ML-r2SCAN with HSE06 band edges gives Sn at the Ga position (Sn_Ga) in gallium(III) nitride (GaN) (#186) (optimal growth conditions for forming the defect) (remark: further charges may be stable) a formation energy for EF in the middle of the band gap of 1.3 eV. ML-r2SCAN with HSE06 band edges predicts that Zr3In/BP(110) (remark: this method failed a lab check) has a φBn of 1.2 eV. ML-r2SCAN meta-GGA predicts that monoclinic calcium pyroniobate (remark: without LO-TO splitting) has a maximum zone-center phonon frequency (no LO-TO splitting) of 879 1/cm. ML-r2SCAN+rVV10 predicts that C20H20I2CuN4O4 (P-1) has a ΔHf of -0.2 eV per atom. ML-r2SCAN+U gives BaGa2B2O7 (Cmcm) an estimated bandgap of 4.8 eV. an ML model of a dielectric-dependent hybrid + spin-orbit coupling gives the β-Al0.75Ga1.25O3/β-Al1.5Ga0.5O3 heterojunction, pseudomorphic on β-Al0.5Ga1.5O3(−201) (remark: this method failed a lab check) a CBO (β-Al1.5Ga0.5O3 relative to β-Al0.75Ga1.25O3) of 0.6 eV. ML-r2SCAN+rVV10 predicts that a neutral vacancy on the Hf sublattice (V_Hf) in hafnia (HfO2) (#166) (Hf-rich regime) has a ΔEf of 15.3 eV. ML-r2SCAN meta-GGA gives the Al(Ru) alloy at 500 K a grain boundary segregation free energy of -0.5 eV.